Surrogate-model predictions

| crystal | method | remark | work of separation [J/m²] |
|---|---|---|---|
| Im-3m Ra(110) on Pm-3m FeNi3(100) | ML-r2SCAN+rVV10 | - | 2 |
| tetragonal Rb2CaH4 (001) on orthorhombic Si2CN4 (100) | ML-r2SCAN+rVV10 | - | 1 |
| hexagonal Be (10-11) on ilmenite-type CaSnO3 (10-14) | ML-r2SCAN+rVV10 | this method failed a lab check: work of separation | 2 |
| P4/nmm CaHCl(001) on I41/a CaWO4(001) | ML-r2SCAN+rVV10 | - | 0.7 |
| hexagonal WS2 (0001) on palmierite-type Ba3P2O8 (0001) | ML-r2SCAN+rVV10 | - | 0.3 |
| ε-GaSe (0001) on cubic BP (111)A | ML-r2SCAN+rVV10 | - | 0.3 |
| cubic YSb (100) on hexagonal LaCu2 (10-11) | ML-r2SCAN+rVV10 | - | 1.4 |
| NiAs-type RhTe (10-10) on orthorhombic PdSe2 (001) | ML-r2SCAN+rVV10 | this method failed a lab check: work of separation | 0.4 |
| trigonal V6C5 (0001) on hexagonal MoP (0001) | ML-r2SCAN+rVV10 | - | 6.3 |
| Na (110)/TaN-ended Ta2N (10−11) | ML-r2SCAN+rVV10 | this method has passed no lab check, and failed one on pairs that react | 1.2 |
| tetragonal Ca2ZnN2 (001) on cubic ScNiSb (110) | ML-r2SCAN+rVV10 | - | 1.2 |
| cubic TmAu (111) on hexagonal Nb4AlC3 (0001) | ML-r2SCAN+rVV10 | - | 3.2 |
| tetragonal Sn (100) on rhombohedral Bi (0001) | ML-r2SCAN+rVV10 | - | 0.5 |
| CaF2-type NiSi2 (110) on hexagonal Tb (10-10) | ML-r2SCAN+rVV10 | - | 3.7 |
| body-centered cubic Mo (100) on rhombohedral Bi2Se3 (0001) | ML-r2SCAN+rVV10 | this method failed a lab check: work of separation | 2.7 |
| hexagonal Cr2AlC (0001) on trigonal BaMg2Bi2 (10-11) | ML-r2SCAN+rVV10 | this method failed a lab check: work of separation | 1.7 |
| delafossite PtCoO2 (0001) on hexagonal Pt2Si3 (0001) | ML-r2SCAN+rVV10 | - | 5.2 |
| cubic SrMg (100) on trigonal ZrTe2 (0001) | ML-r2SCAN+rVV10 | - | 1.4 |
| cubic TiN (100) on cubic TiPtSn (100) | ML-r2SCAN+rVV10 | this method failed a lab check: work of separation | 1.7 |
| tetragonal Ti2N (111) on hexagonal Be (0001) | ML-r2SCAN+rVV10 | - | 3.5 |
| rhombohedral RbHoSe2 (11-20) on tetragonal La2O2Te (101) | ML-r2SCAN+rVV10 | - | 0.8 |
| rutile-type IrO2 (100) on body-centered cubic W (111) | ML-r2SCAN+rVV10 | - | 4.4 |
| monoclinic TiO (201) on tetragonal PrOI (001) | ML-r2SCAN+rVV10 | this method failed a lab check: work of separation | 0.6 |
| cubic CoSi2 (110) on cubic MgAu (110) | ML-r2SCAN+rVV10 | - | 2.3 |